Estimates, from a fitted model

Table. ML-estimated elastic constant C11 [GPa].
Pd3.8Pt0.2Te: 180
tetragonal YRh<sub>2</sub>S<sub>2</sub>C (I4/mmm): 200
Ba<sub>0.92</sub>La<sub>0.08</sub>SnO<sub>3</sub>: 280
RhCu: 240
BaRbF<sub>3</sub>: 71
Ba<sub>3</sub>CoAs<sub>2</sub>O<sub>9</sub>: 130
Pd<sub>3</sub>Ni<sub>2</sub>: 240
Zn0.97Al0.03O: 200
Al<sub>0.8</sub>Co<sub>6.32</sub>W<sub>0.836</sub>Ti<sub>0.044</sub>: 270
Cs2SeBr6: 19
Mn<sub>0.0186</sub>Co<sub>0.9114</sub>S: 170
Ba3Hf3Ga2O12: 240
RbCaSn3Br3Cl6: 29
GaHg<sub>3</sub>: 54
cubic V<sub>3</sub>Mn (Pm-3n): 270
PbS<sub>2</sub>: 79
Fe0.98Mg0.02CO3: 230
CeRu4Ge12 (cerium ruthenium germanide) (#204): 220
Ni<sub>2</sub>IGa: 110
CaY<sub>6</sub>Si<sub>2</sub>MoO<sub>17</sub>: 210
Be<sub>1.99</sub>Zn<sub>0.01</sub>SiO<sub>4</sub>: 340
Zr<sub>3</sub>NiAl<sub>2</sub>Si: 250
Hf<sub>0.92</sub>Se<sub>0.9</sub>B<sub>0.1</sub>: 190
Be<sub>0.142</sub>Al<sub>0.8634</sub>Cu<sub>2.9492</sub>Bi<sub>0.0454</sub>: 160